Neural-network predictions for real and hypothetical materials (not calculations)

crystal & space group & theory & remark & result \\
\hline
Sr$_{3}$MgSc$_{8}$N$_{8}$O$_{4}$ & C2/m, monoclinic & ML-r2SCAN & - & electron band mass 0.5 m_e \\
Ag$_{2}$Ir$_{4}$Zn$_{3}$Ga & C2/m, monoclinic & ML-r2SCAN & - & predicted E$_{g}$ 0.0 eV \\
AuSn$_{4}$ (010)/Bi$_{2}$O$_{2}$Se (101) & - & ML-r²SCAN+rVV10 & this method failed a lab check & ideal work of separation 0.6 J/m² \\
Mn$_{2}$Cu$_{3}$Sn(11$\bar{2}$0) slab & R$\bar{3}$m, rhombohedral & ML-r2SCAN & - & E$_{vac}$ − E$_{F}$ 4.3 eV \\
amorphous Ge38Se49Te13 & - & ML-r²SCAN+rVV10 & a learned potential made the glass & formation energy -0.1 eV per atom \\
argyrodite-type Ag$_{7}$AsS$_{6}$ & - & ML-r2SCAN & - & formation energy per atom -0.2 eV per atom \\
film of Pt$_{3}$Sn (111) on olivine-structured BeAl$_{2}$O$_{4}$ (100) & - & ML-r²SCAN+rVV10 & this method failed a lab check & ideal work of separation 1.7 J/m² \\
CsLiKCl$_{3}$ & P2$_{1}$/m, monoclinic & ML-r²SCAN+rVV10 & - & hole eff. mass 6 m_e \\
TiMn2Rh & P4/nmm & ML-r2SCAN & - & intrinsic resistivity at 300 K 37 micro-ohm cm \\
NbPb gate on amorphous Al$_{2}$O$_{3}$ & - & ML-r2SCAN & a learned potential made the glass & unrelaxed work of separation 0.3 J/m² \\
Hg$_{0.6875}$Zn$_{0.25}$Cd$_{0.0625}$Te/Hg$_{0.375}$Cd$_{0.625}$S$_{0.25}$Te$_{0.75}$ heterojunction on a (001) CdTe substrate & - & ML-HSE06+SOC & this method failed a lab check & conduction band offset ΔE$_{c}$ (positive if lower in Hg$_{0.6875}$Zn$_{0.25}$Cd$_{0.0625}$Te) 0.1 eV \\
I-42d AgAlSe2(110) on Pnma GeSe(100) & - & ML-r²SCAN+rVV10 & this method failed a lab check & ideal work of separation 0.3 J/m² \\